Rough figures, taken from calculations and perturbed at random.

In the approximate r²SCAN (VASP, relaxed) description of phosphorus replacing silicon at site 1 (surrounded by 1 Ge and 3 Si) in atomic layer 3 of sample 3 of an amorphous Ti0.33(Si,Ge)0.67 contact on Si0.5Ge0.5, the E_seg (bulk → site) is -0.5 eV.
The short answer is that the approximate HSE06 hybrid DFT 3D migration barrier for migration of the Sb_{Si}–V_{Si} pair in diamond-cubic elemental silicon (#227, 1+ charge state) is 1.3 eV.
For the 3D migration barrier of Mo migration by the interstitial mechanism in ZnS (F-43m, zinc-blende, charge +3, unpaired electrons: 3), approximate r2SCAN meta-GGA yields about 1.3 eV.
The table lists the approximate HSE06 hybrid DFT E_m along [0 0 1] for Pd migration by the interstitial mechanism in SnO2 (P42/mnm, rutile, charge +2) as about 0.73 eV.
The approximate HSE06 with spin–orbit coupling ΔE_c (In0.6875Ga0.3125As0.6875Sb0.3125 relative to GaSb) for the junction between GaSb and In0.6875Ga0.3125As0.6875Sb0.3125, pseudomorphic on InAs(001) is -0.76 eV.
For reference, the approximate HSE06 hybrid DFT (2+/0) level relative to the valence band maximum for the complex formed by interstitial hydrogen and fluorine at the oxygen position in disilicon dinitride oxide (#36) (remark: the host may rearrange around F_O–H_i(0)) is 2.09 eV.
For Al on Si's site next to a vacancy of O in alpha-quartz SiO2 (P3221), approximate HSE06 hybrid DFT gives the binding energy E_b (n-type limit, E_F = E_c, > 0 is attractive) as -0.45 eV.
Note on S for Si in plane 1 (site 3, with 6 Ti and 2 Si as neighbours) at a contact of amorphous Ti0.50Si0.50 on Si, sample 11: E_seg (bulk → site) with approximate HSE06 with spin–orbit coupling is about -2.79 eV.
For the Mg-for-Ga or Mg-for-In substitution at the heterointerface of In0.5Ga0.5As on (001)-oriented InP (areal density 1.43 × 10¹⁴ cm⁻²), the approximate HSE06 hybrid DFT segregation energy from bulk In0.5Ga0.5As is 0.06 eV.
Note on silicon contacted by amorphous Ti0.50Si0.50 (sample 17) with P in place of Si at site 1 of plane 5 (4 neighboring Si atoms): change in electron Schottky barrier height with approximate HSE06 with spin–orbit coupling is about -1.0 eV.
